Estimated by a model fitted to DFT

| formula | theory | remark | ideal work of separation [J m⁻²] |
|---|---|---|---|
| Pt2Ge3 (100)/TiS2 (0001) junction | estimated r2SCAN+rVV10 | this method failed a lab check: work of separation | 1.49 |
| Pd7Se4 (010)/PrOI (001) junction | estimated r2SCAN+rVV10 | this method failed a lab check: work of separation | 0.4 |
| AgCuS (010)/Ag2ZnSnS4 (001) junction | estimated r2SCAN+rVV10 | - | 0.4 |
| ZnF2 (100)/hexagonal Si3N4 (11-20) junction | estimated r2SCAN+rVV10 | - | 1.83 |
| YAg (110)/SrSb2O6 (11-20) junction | estimated r2SCAN+rVV10 | this method failed a lab check: work of separation | 4 |
| rhombohedral Al2O3 (01-12)/Ba2PCl (0001) junction | estimated r2SCAN+rVV10 | - | 0.58 |
| Pt (100)/PaAs2 (001) junction | estimated r2SCAN+rVV10 | - | 3.77 |
| Fm-3m Co2FeAl(111) on Cmce LaOS(110) | estimated r2SCAN+rVV10 | this method failed a lab check: work of separation | 2.11 |
| AlB2 (0001)/HgPo (100) junction | estimated r2SCAN+rVV10 | - | 1.38 |
| AlAs (110)/BaCu2O2 (100) junction | estimated r2SCAN+rVV10 | - | 0.67 |
| tetragonal YSi2 (101)/Ba3SnO (100) junction | estimated r2SCAN+rVV10 | - | 1.39 |
| TiW (110) [bcc (110)]/TiC (100) junction | estimated r2SCAN+rVV10 | - | 4.34 |
| Mo3Ge (111)/Ge4As2Te7 (0001) junction | estimated r2SCAN+rVV10 | this method failed a lab check: work of separation | 2.69 |
| TaO2 (110)/Al (111) junction | estimated r2SCAN+rVV10 | - | 1.66 |
| HoAuSn (110)/rhombohedral LaAlO3 (11-20) junction | estimated r2SCAN+rVV10 | - | 1.55 |
| Pm-3m FeNi3(110) on P-3m1 SiTe2(0001) | estimated r2SCAN+rVV10 | - | 2.4 |
| PbF2 (111)/NiO (100) junction | estimated r2SCAN+rVV10 | - | 0.77 |
| CaSb2O6 (10-12)/KF (100) junction | estimated r2SCAN+rVV10 | - | 0.66 |
| MoSi2 (110)/BaCl2 (001) junction | estimated r2SCAN+rVV10 | this method failed a lab check: work of separation | 0.86 |
| fcc Co (110)/MgTe (10-10) junction | estimated r2SCAN+rVV10 | this method failed a lab check: work of separation | 1.28 |
| MoB2 (10-14)/LiZn (100) junction | estimated r2SCAN+rVV10 | - | 2.39 |
| YAg (110)/LiGa (110) junction | estimated r2SCAN+rVV10 | - | 1.84 |
| I4/mmm TiAl3(112) on Fm-3m ZrO2(110) | estimated r2SCAN+rVV10 | this method failed a lab check: work of separation | 1.54 |
| CuAl (001)/TmMg (100) junction | estimated r2SCAN+rVV10 | - | 3.21 |